# Predictions of a model fitted to DFT for materials that may not exist (not calculations)

With ML-DFT-r2SCAN, we obtain for a-Fe52P19N17Si12 (remark: a learned potential made the glass) a ρ of 6.0 g/cm3.

Calculations on amorphous Zn54Se22W18In6 oxide with ML-r2SCAN+rVV10 (remark: a learned potential made the glass) yield a ρ of 5.6 g/cm3.

Calculations on Al83Si9P8 metallic glass with ML-DFT-r2SCAN (remark: a learned potential made the glass) yield a ρ of 3.4 g/cm3.

Calculations on a-Ge48Se39Hf13 with ML-r2SCAN+rVV10 (remark: a learned potential made the glass) yield a ρ of 5.9 g/cm3.

With ML-r2SCAN+rVV10, we obtain for a-Te63Sb19La18 (remark: a learned potential made the glass) a ρ of 5.8 g/cm3.

Calculations on a-Te83Se13Ge4 with ML-r2SCAN+rVV10 (remark: a learned potential made the glass) yield a ρ of 5.5 g/cm3.

With ML-r2SCAN+rVV10, we obtain for a-Y2O3-B2O3-P2O5 (molar ratio 48:33:19) (remark: a learned potential made the glass) a ρ of 3.9 g/cm3.

Calculations on amorphous Na51Si33Ge13Al3 oxide with ML-r2SCAN+rVV10 (remark: a learned potential made the glass) yield a ρ of 2.8 g/cm3.

Calculations on a-Se77Sb16Ge7 with ML-r2SCAN+rVV10 (remark: a learned potential made the glass) yield a ρ of 4.6 g/cm3.

With ML-r2SCAN+rVV10, we obtain for a-B69In31 (remark: a learned potential made the glass) a ρ of 5.9 g/cm3.

Calculations on a-P25Se75 with ML-r2SCAN+rVV10 (remark: a learned potential made the glass) yield a ρ of 3.8 g/cm3.

Calculations on a-HfO2-Al2O3-P2O5 (molar ratio 64.9:19.6:15.5) with ML-r2SCAN+rVV10 (remark: a learned potential made the glass) yield a ρ of 6.0 g/cm3.

With ML-DFT-r2SCAN, we obtain for Fe65B18Ga17 metallic glass (remark: a learned potential made the glass) a ρ of 7.4 g/cm3.

Calculations on a-Te61Ge32Ag7 with ML-r2SCAN+rVV10 (remark: a learned potential made the glass) yield a ρ of 5.8 g/cm3.

Calculations on amorphous Te34Se66 with ML-r2SCAN+rVV10 (remark: a learned potential made the glass) yield a ρ of 4.9 g/cm3.

With ML-r2SCAN+rVV10, we obtain for amorphous As35Si24Se41 (remark: a learned potential made the glass) a ρ of 3.7 g/cm3.